Predictions of a model fitted to DFT for materials that may not exist:

At the ML-HSE06 level, Co on Li's site in KLiO2 [C2/m] (remark: further charges may be stable) shows a (0/+1) thermodynamic transition level above the valence band edge of 2.63 eV.
At the ML-r2SCAN with HSE06 band edges level, Fe on the Al site (Fe$_\text{Al}$) in Ba$_3$Al$_4$O$_9$ [P$\bar{1}$] (remark: further charges may be stable) shows a (0/+1) thermodynamic transition level above the valence band edge of 1.46 eV.
According to ML-r2SCAN with HSE06 band edges, S on Ga's site in ZnGa2S4 [I-4] (remark: further charges may be stable) has a (0/+1) thermodynamic transition level above the valence band edge of 1.16 eV.
At the ML-HSE06 level, the Na self-interstitial (Na$_\text{i}$) in NaGe$_3$P$_3$ [Pmc2$_1$] (remark: further charges may be stable) shows a (0/+1) thermodynamic transition level above the valence band edge of 1.71 eV.
At the ML-HSE06 level, an Al vacancy (V$_\text{Al}$) in BaAl$_4$Se$_7$ [Pc] (remark: further charges may be stable) shows a (0/+1) thermodynamic transition level above the valence band edge of 0.89 eV.
At the ML-HSE06 level, Li on the Sc site (Li$_\text{Sc}$) in Er$_3$Sc$_3$P$_2$O$_{14}$ [Pmc2$_1$] (remark: further charges may be stable; 4f levels left out) shows a (0/+1) thermodynamic transition level above the valence band edge of 0.55 eV.
At the ML-DD-RSH-CAM level, O vacancy in CaPr2O4 [Fd-3m] (remark: further charges may be stable; 4f levels left out) shows a (0/+1) thermodynamic transition level above the valence band edge of 5.10 eV.
According to ML-HSE06, P on the Ge site (P$_\text{Ge}$) in Bi$_{12}$GeO$_{20}$ [I23] (remark: further charges may be stable) has a (0/+1) thermodynamic transition level above the valence band edge of 3.60 eV.